Please note that all values here are machine-learned estimates of the indicated method's results, not actual calculations or measurements. Some random noise has been added.

Property: relaxed work of separation (impurity left on the energetically preferred surface); system: the Pt(111)/LiNbO3(11-20) (lithium niobate structure) interface after the addition of 12.2 C atoms per square nanometre (remark: this method failed a lab check: a work of adhesion's change between two substrates); ML-r2SCAN+rVV10 value: 1.5 J/m2.
Within the ML-r2SCAN+rVV10 approximation, the relaxed work of separation (impurity left on the energetically preferred surface) for an interface holding 4.2e14 C atoms per square centimetre between Ba(110) and Y-ended aluminium diboride-type YB2(11-21) (remark: this method has passed no lab check, and failed one on pairs that react) takes the value 1.70 J/m2.
Note that the ML-r2SCAN relaxed work of separation for the Sn(100)/TaN(001) (rock salt structure) interface with 8.3e14 atoms/cm² of B (remark: not checked against measurements) is 1.0 J/m².
Modelling the Zn(0001)/LaScO3(100) (orthorhombic perovskite structure) junction incorporating 1/4 ML of B (remark: not checked against measurements) with ML-r2SCAN, one finds that the interfacial work of separation is 1.1 J/m².
In the case of Cu(001) on C-ended tungsten carbide-type WC(0001) with 6.8 atoms of F per square nanometre where the two meet (remark: not checked against measurements), the relaxed work of separation (impurity left on the energetically preferred surface) from ML-r2SCAN is 1.3 J/m².
Turning to a film of Na(110) on litharge-type SnO(001) with 10.4 atoms/nm² of Mn at the interface (remark: this method failed a lab check: a work of adhesion's change between two substrates), the ML-r2SCAN+rVV10 work of adhesion (energy per area to part the interface into relaxed surfaces, leaving the impurity where the energy is lower) amounts to 0.4 J/m².
When the Al(001)/Ga2O3(010) (β-gallia structure) junction incorporating Mg at a coverage of 0.92 ML (remark: not checked against measurements) is treated with ML-r2SCAN, the work of separation (relaxed separated slabs minus the joined interface, per unit area, with the impurity on its preferred side) is 1.5 J/m².
Within the ML-r2SCAN+rVV10 approximation, the work of separation for CuZn(110) on CuAl2-type Ni2B(101) with 8.4e14 S atoms per square centimetre between them (remark: this method has passed no lab check, and failed one on pairs that react) takes the value 1.4 J/m².
At the ML-r2SCAN level, the relaxed adhesion energy (work per area to split the interface, minimized over which surface keeps the impurity) for the Cr(110)/rock salt-type ZrN(110) boundary decorated with B at an areal density of 13.5 nm^-2 (remark: not checked against measurements) is about 4.26 J/m².
The ML-r2SCAN value of the film-substrate work of separation (including relaxation, with the impurity remaining on the surface where it is more stable) for W(110) in contact with polar orthorhombic hafnia-type ZrO2(110) across an interface containing C at 0.36 monolayer coverage (remark: not checked against measurements) is 0.88 J/m2.
When TaSi2(11-21) (C40 structure) covered first with 0.87 ML of H and then with Ag(001) (remark: not checked against measurements) is treated with ML-r2SCAN, the relaxed separation energy per unit area is 1.1 J/m2.
For a system consisting of the Rh(001)/4H-type SiC(10-10) boundary decorated with 0.92 ML of H (remark: this method failed its lab check), the ML-r2SCAN+rVV10 work of separation (relaxed separated slabs minus the joined interface, per unit area, with the impurity on its preferred side) is about 1.2 J/m2.
[ML-r2SCAN+rVV10] The relaxed separation energy per unit area for the Mo(110)-on-PtSi(111) (MnP structure) interface carrying 1/2 ML of Cl (remark: this method has passed no lab check, and failed one on pairs that react) is about 0.4 J/m².
Modelling the In(101)/FeB-type TiSi(210) boundary decorated with 1.07 ML of Zr (remark: not checked against measurements) with ML-r2SCAN, one finds that the film-substrate work of separation (including relaxation, with the impurity remaining on the surface where it is more stable) is about 2.4 J/m².
The work of separation after relaxation for Cd(0001) in contact with Mo-ended SrMoO3(001) (cubic perovskite structure) across an interface containing a sheet density of 2.1e14 F atoms per cm² (remark: this method has passed no lab check, and failed one on pairs that react), according to ML-r2SCAN+rVV10, is 0.7 J/m².
Next is a layer of Cu(001) on a substrate of CoSi(110) (FeSi structure) with C at an areal density of 7.4 nm^-2 sandwiched between them (remark: not checked against measurements), where ML-r2SCAN puts the work of adhesion (energy per area to part the interface into relaxed surfaces, leaving the impurity where the energy is lower) at 1.6 J/m2.
Entry for the Na(110)/Ti-ended Ti5Si3(10-11) (Mn5Si3 structure) interface after the addition of C at an areal density of 8.2 nm^-2 (remark: this method has passed no lab check, and failed one on pairs that react): ML-r2SCAN+rVV10 impurity-modified work of separation = 1.1 J/m².
